* trigonal HfGe4Bi5 in P-3m1: ML-r2SCAN+rVV10 highest plasma frequency 4.70 eV
* trigonal Ir2AgRh2Sc in P-3m1: ML-DFT-r2SCAN reflectance (550 nm) 62.8 %
* orthorhombic Ga3YBaO7 in Cmm2, (112) slab: ML-DFT-r2SCAN filled surface states above valence top 0.90 eV
* CdMn3O4 in Pmn21: ML-DFT-r2SCAN total infrared intensity 4062 km/mol